Estimates from a network trained on simulations for real and hypothetical materials:

amorphous TiON0.67 | ML-r2SCAN (remark: a learned potential made the glass) | dielectric constant κ (static): 36.5
amorphous As43Sn25Te32 | ML-r2SCAN (remark: a learned potential made the glass) | dielectric constant κ (static): 33.0
amorphous Si53Na47 oxynitride with 48% N | ML-r2SCAN (remark: a learned potential made the glass) | dielectric constant κ (static): 7.7
amorphous Te85Si15 oxide | ML-r2SCAN (remark: a learned potential made the glass) | dielectric constant κ (static): 19.2
amorphous Si74Al17Ca9 oxide | ML-r2SCAN (remark: a learned potential made the glass) | dielectric constant κ (static): 5.05
amorphous ZrO2-Al2O3-TiO2 (molar ratio 73.2:9.3:17.5) | ML-r2SCAN (remark: a learned potential made the glass) | dielectric constant κ (static): 21.8
amorphous N46Hf30Al24 oxide | ML-r2SCAN (remark: a learned potential made the glass) | dielectric constant κ (static): 10.2
amorphous Si0.55Y0.45O1.04N0.49 | ML-r2SCAN (remark: a learned potential made the glass) | dielectric constant κ (static): 12.4